Machine-learning estimates, not calculations

anatase TiO<sub>2</sub>, Lu–C defect pair (Lu<sub>Ti</sub>–C<sub>O</sub>) | ML-predicted HSE | pair binding energy (n-type limit, E<sub>F</sub> = E<sub>c</sub>, positive = bound) -0.72 eV
beta-Ga<sub>2</sub>O<sub>3</sub> (C2/m, no. 12), Ni–Ge defect pair (Ni<sub>i</sub>–Ge<sub>Ga</sub>) | ML-HSE | pair binding energy ((Ge<sub>Ga</sub>–Ni<sub>i</sub>)<sup>1+</sup> formed from Ge<sub>Ga</sub><sup>1+</sup> + Ni<sub>i</sub><sup>0</sup>, positive = bound) 0.1 eV
C (Fd-3m), In on C's site next to interstitial Cr | ML-predicted HSE | pair binding energy ((In<sub>C</sub>–Cr<sub>i</sub>)<sup>0</sup> formed from In<sub>C</sub><sup>1-</sup> + Cr<sub>i</sub><sup>1+</sup>, positive = bound) 2.18 eV
alpha-Al<sub>2</sub>O<sub>3</sub> (R-3c, no. 167), Fe–F defect pair (Fe<sub>Al</sub>–F<sub>O</sub>) | ML-HSE | pair binding energy (neutral defects, positive = bound) 4.64 eV
2H-WSe<sub>2</sub>, vacancy–Be defect pair (V<sub>W</sub>–Be<sub>W</sub>) | estimated HSE | pair binding energy ((Be<sub>W</sub>–V<sub>W</sub>)<sup>1-</sup> formed from Be<sub>W</sub><sup>1-</sup> + V<sub>W</sub><sup>0</sup>, positive = bound) 1.41 eV
B4 ZnO, Si–Cl defect pair (Si<sub>Zn</sub>–Cl<sub>O</sub>) | ML-estimated HSE | pair binding energy (p-type limit, E<sub>F</sub> = E<sub>v</sub>, positive = bound) -1.72 eV
zinc-blende ZnTe, Be–Cl defect pair (Be<sub>i</sub>–Cl<sub>Te</sub>) | estimated HSE | pair binding energy ((Cl<sub>Te</sub>–Be<sub>i</sub>)<sup>1-</sup> formed from Cl<sub>Te</sub><sup>1-</sup> + Be<sub>i</sub><sup>0</sup>, positive = bound) 0.73 eV
monoclinic HfO2 (P21/c), Be on Hf's site next to Se on O's site | ML-predicted HSE | pair binding energy (neutral defects, positive = bound) 4.23 eV
4H-SiC, defect pair of vanadium substituting for Si and Sn substituting for C | surrogate HSE | pair binding energy (neutral defects, positive = bound) 0.94 eV
cubic Y2O3 (Ia-3), Li on Y's site next to interstitial Fe | ML-predicted HSE | pair binding energy (n-type limit, E<sub>F</sub> = E<sub>c</sub>, positive = bound) 0.39 eV
c-Si, Si–Li defect pair (Si<sub>i</sub>–Li<sub>i</sub>) | surrogate HSE | pair binding energy (n-type limit, E<sub>F</sub> = E<sub>c</sub>, positive = bound) 1.42 eV
alpha-quartz SiO<sub>2</sub>, Zn–Sc defect pair (Zn<sub>Si</sub>–Sc<sub>Si</sub>) | surrogate HSE | pair binding energy (E<sub>F</sub> = E<sub>v</sub> + E<sub>g</sub>/2, positive = bound) -1.32 eV
wurtzite GaN (P6<sub>3</sub>mc, no. 186), Si–Cl defect pair (Si<sub>Ga</sub>–Cl<sub>N</sub>) | ML-HSE | pair binding energy (p-type limit, E<sub>F</sub> = E<sub>v</sub>, positive = bound) -1.36 eV
ZrHfO<sub>4</sub> (Pc, no. 7), Mn–Mg defect pair (Mn<sub>i</sub>–Mg<sub>Hf</sub>), ordered alloy phase | ML-estimated HSE | pair binding energy (n-type limit, E<sub>F</sub> = E<sub>c</sub>, positive = bound) -0.16 eV
rhombohedral perovskite AlLaO<sub>3</sub>, Y–B defect pair (Y<sub>Al</sub>–B<sub>Al</sub>) | ML-estimated HSE | pair binding energy ((B<sub>Al</sub>–Y<sub>Al</sub>)<sup>2+</sup> formed from B<sub>Al</sub><sup>1+</sup> + Y<sub>Al</sub><sup>1+</sup>, positive = bound) 0.59 eV
zinc-blende InP (F-43m), B on In's site next to Li on In's site | estimated HSE | pair binding energy ((B<sub>In</sub>–Li<sub>In</sub>)<sup>1-</sup> formed from B<sub>In</sub><sup>0</sup> + Li<sub>In</sub><sup>1-</sup>, positive = bound) 0.14 eV